Estimated by a model fitted to DFT

At the ML-predicted r2SCAN+rVV10 level, tetragonal TaRu(111) on orthorhombic La$_2$TiO$_5$(001) (remark: this method failed a lab check: work of separation) shows a work of separation per unit area of 2.71 J m-2.
At the ML-predicted r2SCAN+rVV10 level, the Al(001)/NaCl(110) interface (remark: this method failed a lab check: a work of adhesion's change between two substrates) shows an interface separation energy of 0.33 J m-2.
According to ML-predicted r2SCAN+rVV10, cubic TbHg(100) on cubic AuZn(110) has a work of separation per unit area of 2.53 J m-2.
At the ML-predicted r2SCAN+rVV10 level, La(001) on B-ended HfB2(0001) (aluminium diboride structure) (remark: this method has passed no lab check, and failed one on pairs that react) shows an interface separation energy of 4.41 J m-2.
At the ML-predicted r2SCAN+rVV10 level, Pnma PtGe(001) on Cmcm CsCuO(110) (remark: this method failed a lab check: work of separation) shows a work of separation per unit area of 0.57 J m-2.
At the ML-predicted r2SCAN+rVV10 level, cubic HoMg(110) on hexagonal Er(10$\bar{1}$1) shows a work of separation per unit area of 2.1 J m-2.
According to ML-predicted r2SCAN+rVV10, trigonal ZrS$_2$(0001) on trigonal BaMg$_2$Bi$_2$(0001) has a work of separation per unit area of 0.5 J m-2.
According to ML-predicted r2SCAN+rVV10, Cmcm ZrSi2(021) on Pnma Sr2Ge(100) (remark: this method failed a lab check: work of separation) has a work of separation per unit area of 1.1 J m-2.
According to ML-predicted r2SCAN+rVV10, orthorhombic Ir$_2$Si(001) on cubic Pd(100) has a work of separation per unit area of 3.73 J m-2.
According to ML-predicted r2SCAN+rVV10, rhombohedral NiS(10$\bar{1}$1) on cubic Pd(111) has a work of separation per unit area of 2.54 J m-2.
According to ML-predicted r2SCAN+rVV10, CuPd(110) on Sc2O3(110) (bixbyite structure) (remark: this method failed a lab check: a work of adhesion's change between two substrates) has an interface separation energy of 1.21 J m-2.
According to ML-predicted r2SCAN+rVV10, cubic Al(100) on tetragonal Cu$_2$S(101) (remark: this method failed a lab check: work of separation) has a work of separation per unit area of 1.66 J m-2.
At the ML-predicted r2SCAN+rVV10 level, Fm-3m K2SnCl6(100) on I-42m Zr3GeO8(001) shows a work of separation per unit area of 0.31 J m-2.
At the ML-predicted r2SCAN+rVV10 level, tetragonal MoSi$_2$(001) on hexagonal CrSi$_2$(10$\bar{1}$0) (remark: this method failed a lab check: work of separation) shows a work of separation per unit area of 3.35 J m-2.
At the ML-predicted r2SCAN+rVV10 level, cubic Bi$_2$Ru$_2$O$_7$(110) on orthorhombic Sr$_2$SnS$_4$(100) (remark: this method failed a lab check: work of separation) shows a work of separation per unit area of 1.02 J m-2.
At the ML-predicted r2SCAN+rVV10 level, cubic ScAl$_3$(100) on rhombohedral La$_4$Ti$_3$O$_{12}$(0001) (remark: this method failed a lab check: work of separation) shows a work of separation per unit area of 1.2 J m-2.